These calculated values have been blurred a little, so none is exact

compound	system	functional	neutral binding energy [eV]
zinc-blende GaP	Si substituting for Ga beside Si substituting for Ga	approximate HSE06	0.31